# Learned estimates of DFT results for possibly hypothetical materials

With ML-r2SCAN+rVV10, we obtain for a Ba₂ZrS₄(001)/CsS(101) stack (remark: this method failed a lab check) a work of separation of 0.3 J/m².